Crystal & Space group & Case & Method & Result \\
\hline
B2 Ca1 Co2 & Fddd & neutral vacancy on the boron sublattice (VB), B-rich limit & ML-r²SCAN & total magnetic moment change ΔM 0.00 μ_B \\
As2 Ni3 Zn1 & P6/mmm & - & ML-r²SCAN & volume 14.0 Å^3/atom \\